Crystal & Symmetry & System & Functional & E_surf [J m⁻²] \\
\hline
orthorhombic KBeGaAs2 (potassium beryllium gallium arsenide) & Pnma & (201) facet & ML-r²SCAN+rVV10 & 0.59 \\
rhombohedral B6Si (0001) & R-3m & - & ML-r2SCAN meta-GGA & 2.92 \\
cubic InNbF6 (indium niobium fluoride) & Fm-3m & (100) facet & ML-r2SCAN meta-GGA & 0.03 \\
Sc6Pd5Ag & Immm & (411) surface & ML-r2SCAN meta-GGA & 1.33 \\